Estimates, from a fitted model

Columns: ML-estimated bandgap [eV]; ML-estimated volume per atom [Å³]; ML-estimated melting point [K]; ML-estimated thermal conductivity λ [W/(m K)]
Zn₃B₁.₂La₀.₈O₆, 3.63 12.0 1626 3.16
CsAl0.21W1.79O6, 3.39 15.6 1289 1.64
Gd₂HfS₅ (gadolinium hafnium sulfide), 1.54 20 1881 1.46
Ba2NiTeS6, 1.27 25 1113 0.88
YbZn4N3O10, 3.00 12.3 963 1.78
Ca₄C₇Mn₈, 0.76 12.8 1666 9.1
LiZnAgS2, 2.59 18.6 1229 1.12
Mg₄Si₂Ni₂I₆O₂₅, 3.66 13.4 1102 1.39